Estimates, from a fitted model

# ML-estimated elastic constant C11 [GPa]
Fe2.3Ni1.7 = 192
Mg5Pb3 = 65
Li2CdF4 = 90
KCuBr3 = 22.6
Mn0.59Cu0.41 = 143
Cu1.84Ca0.16O = 123
Ti0.9Ni0.1B1.97 = 613
TiAl1.94Cd0.06 (P6222) = 205
Si0.01W0.99 = 520
Mn2O = 179
Pd0.11Rh0.89 = 390
Sc3PBi2 = 135
Ti(WO4)2 = 151
CeSSeTe2 = 87
MnSb0.2Ge0.8Pd2 (Fm-3m) = 155
MgGa3 = 79